# Surrogate-model predictions for possibly hypothetical materials

- Zr8Al8Cu7Pt (space group P-62m): ML-HSE06 predicted band gap 0.00 eV
- Mg₂SnO₄ (magnesium tin oxide) (space group Cmmm): ML-HSE06 predicted band gap 4.50 eV
- Ba2V2Cl6·10H2O (space group P-1): ML-HSE06 predicted band gap 3.56 eV
- Mg₂GaTaO₆ (magnesium gallium tantalum oxide) (space group R3): ML-HSE06 predicted band gap 5.79 eV
- NaSb(PO₄)₂ (space group P-3): ML-DD-r²SCANH with spin-orbit coupling predicted band gap 7.20 eV
- MnCrF₄ (manganese chromium fluoride) (space group P2₁/c): ML-HSE06 predicted band gap 3.59 eV
- Cd5O2(PO4)2 (space group P4212): ML-HSE06 predicted band gap 3.01 eV
- CuTiTeO₆ (space group C2/c): ML-HSE06 predicted band gap 3.46 eV